# Neural-network predictions for real and hypothetical materials (not simulated directly)

We ran ML-r²SCAN on PtGa8Fe2 (space group C2/m) and found that its cohesive energy with SOC is 3.4 eV/atom.
We ran ML-r²SCAN+rVV10 on NaZnBi3As3 (space group Ama2) and found that its cohesive energy with SOC is 2.4 eV/atom.
When InMnHf (space group Amm2) is calculated with ML-r²SCAN, the cohesive energy with SOC is 4.0 eV/atom.
When NiCuBi4Y2 (space group Amm2) is calculated with ML-r²SCAN, the cohesive energy with SOC is 3.5 eV/atom.
When Dy15Ga4Bi3Ru2 (space group Pmm2) is calculated with ML-r²SCAN, the cohesive energy with SOC is 4.4 eV/atom.
When Hf2AgGeRh2Se7 (space group P2/m) is calculated with ML-r²SCAN, the cohesive energy with SOC is 4.4 eV/atom.
We ran ML-r²SCAN on SrBi5 (space group P6/mmm) and found that its cohesive energy with SOC is 2.1 eV/atom.
We ran ML-r²SCAN+rVV10 on AuTeSeBr (space group P21/c) and found that its cohesive energy with SOC is 2.7 eV/atom.